Approximate values from a learned model

Sr2InGa3 (Fmmm); ML-r2SCAN; D(E$_{F}$): 0.40 per eV per atom
Ca$_{2}$Ag$_{7}$Zn (P$\bar{4}$m2); ML-r2SCAN; D(E$_{F}$): 0.38 per eV per atom